Estimated by a model fitted to DFT

ML-HSE06 predicts that a complex of a Si_Hf substitution and a copper atom at an interstitial site in HfSiO4 (I41/amd) (remark: shallow levels aren't counted) has a thermodynamic +3/+2 level above the valence band of 0.3 eV.

surrogate HSE06 gives the H_i defect immediately neighbouring a single Fe interstitial in fluorite CeO2 (remark: shallow levels aren't counted) a ε(+4/+3) − E_V of 1.37 eV.

estimated HSE06 gives a nearest-neighbor pair of a Fe_Mo substitution and an As_S substitution in 2H-MoS2 (P63/mmc) (remark: shallow levels aren't counted) a location of ε(0/-1) above the valence band edge of 0.52 eV.

ML-estimated HSE06 gives one Nb atom in place of a host Sn atom with Ti occupying one Sn site as its nearest neighbour in rutile SnO2 (remark: shallow levels aren't counted) a position of the +2/+1 level above the VBM of 0.09 eV.

surrogate HSE06 predicts that Y on Zr's site next to interstitial Li in monoclinic ZrO2 (remark: shallow levels aren't counted) has a transition level above valence band (+1/0) of 0.34 eV.

surrogate HSE06 gives the Ge_Si-Y_Si complex in β-Si3N4 (remark: shallow levels aren't counted) a E(-1/-3) − E_VBM of 5.01 eV.

estimated HSE06 predicts that the Fe interstitial and a single Na interstitial side by side in monoclinic HfO2 (P21/c) (remark: shallow levels aren't counted) has a +1/0 ionization level above the VBM of 5.15 eV.

estimated HSE06 gives the nearest-neighbour configuration of a vacant O site and substitutional Li on the Be site in bromellite (BeO) (remark: shallow levels aren't counted) a location of ε(0/-1) above the valence band edge of 5.14 eV.

ML-HSE06 predicts that the Y_Al-Li_i pair in wurtzite AlN (P63mc) (remark: shallow levels aren't counted) has a +1/-1 level relative to the VBM of 5.24 eV.

estimated HSE06 predicts that a nearest-neighbor pair of a Cl_i interstitial and Al substituting for Ga in β-Ga2O3 (C2/m) (remark: shallow levels aren't counted) has a ε(+1/0) referenced to the valence band edge of 2.77 eV.

ML-HSE06 gives a Be_Al substitution paired with an extra, interstitial nitrogen atom in theta-Al2O3 (remark: shallow levels aren't counted) a transition level above valence band (-1/-2) of 3.92 eV.

surrogate HSE06 gives Sr on the B sublattice with substitutional Si on the B site as its nearest neighbour in cubic BN (remark: shallow levels aren't counted) a (+1/0) level measured from the valence band maximum of 1.19 eV.